A fitted model's guesses for possibly hypothetical materials (not calculations).

At the ML-r²SCAN+U shifted to the HSE06 gap level, Sn2NbO3(PO4) [Cm] shows an onset of direct absorption at 10 per μm of 3.66 eV.